Estimates only: a machine-learned model predicted what each named method would give, and no value below is a calculation or measurement. Some random noise has been added.

Based on estimated r2SCAN, the segregation energy (best interface site versus semiconductor bulk, negative values favour pile-up) for one Cr atom in an interstitial position placed at the Pd-on-Si(110) interface (remark: an idealized interface) is estimated at -1.81 eV.
The interfacial segregation energy (energy at the preferred interface site, taking the semiconductor interior as zero) for a substitutional Be atom at the boundary between Si(001) and a film of ZrIr$_2$ (remark: an idealized interface), according to estimated r2SCAN, is about -1.8 eV.
According to estimated r2SCAN, the segregation energy (best interface site versus semiconductor bulk, negative values favour pile-up) for the H_i defect at the interface of SiGe(001) with an overlayer of SrO (remark: an idealized interface; a learned potential made the glass) equals about -0.16 eV.
For the Se_Ge substitutional defect at the boundary between Ge(110) and a film of TaPd$_2$ (remark: an idealized interface), the estimated r2SCAN dopant segregation energy (best interface site relative to the semiconductor interior, negative if the interface is preferred) is -1.9 eV.
For interstitial Cl placed at the Er$_3$Si$_5$ (AlB2 type with ordered vacancies)-on-Ge(110) interface (remark: an idealized interface), the estimated r2SCAN energy of segregation (dopant at the optimal interface site minus dopant in the semiconductor) is -5.24 eV.
The best-site segregation energy for the Ni interstitial in the interfacial region of Cr$_3$Si/Si(001) (remark: an idealized interface), according to estimated r2SCAN, is -1.9 eV.
For Al occupying one Si site in the interfacial region of TaPt$_2$ (relaxed from COD 1523693)/Si(001) (remark: an idealized interface), the estimated r2SCAN segregation energy per dopant atom is -1.9 eV.
Within estimated r2SCAN, the interface segregation energy for an extra Na atom between lattice sites at the junction of NbCr$_2$ (relaxed from COD 1524739) and Si(111) (remark: an idealized interface) comes to -1.9 eV.
Turning to the Pt interstitial at the interface of VGe$_2$ on Ge(110) (remark: an idealized interface), the estimated r2SCAN segregation energy (minimum dopant energy over interface sites minus its energy within the semiconductor) amounts to -1.8 eV.
For the Pt interstitial at the interface of Re$_2$P on Si(001) (remark: an idealized interface), we find the estimated r2SCAN interface segregation energy (referenced to the dopant inside the semiconductor, negative if the best interface site attracts it) to be -1.9 eV.
Applied to an extra vanadium atom between lattice sites at the junction of IrGe and Ge(110) (remark: an idealized interface), estimated r2SCAN gives the segregation energy per atom (most stable interface position minus a position inside the semiconductor) as -3.33 eV.
Within estimated r2SCAN, the segregation energy per atom (most stable interface position minus a position inside the semiconductor) for a substitutional Sb atom at the Si(110) face beneath a layer of NiGe (remark: an idealized interface) comes to -0.95 eV.
With the estimated r2SCAN functional, the interfacial dopant segregation energy for the NiGe/Si(001) heterointerface hosting one Ta atom in an interstitial position (remark: an idealized interface) works out to -2.3 eV.
This section concerns substitutional Sb sitting between the Ta film and the Si(001) surface (remark: an idealized interface), whose bulk-to-interface segregation energy in estimated r2SCAN is -0.9 eV.
Entry for an interstitial O atom located at the Si(110)/NiSi$_2$ (fluorite type) boundary (remark: an idealized interface): estimated r2SCAN interface segregation energy (lowest-energy interface site minus semiconductor bulk site) = 0.1 eV.
For Se on the Si sublattice at the interface of YZn on Si(110) (remark: an idealized interface), the interfacial segregation energy at the estimated r2SCAN level of theory is -3.6 eV.
The estimated r2SCAN data give the segregation energy per dopant atom for Nb at an interstitial site at the interface between GdSi$_2$ and Ge(111) (remark: an idealized interface) as about -2.9 eV.
The short answer is that the estimated r2SCAN best-site segregation energy (interface minus semiconductor interior) for ZrW$_2$ (relaxed from COD 1540828) on Si(110) with Sb occupying one Si site at the interface (remark: an idealized interface) is -1.12 eV.
